Surrogate-model predictions

[ML-estimated DFT-HSE06] A-lanthanum oxide, Cu–Ge complex (Cu_{i}–Ge_{La}) (remark: shallow levels aren't counted): transition level below conduction band (-2/-3) = 0.4 eV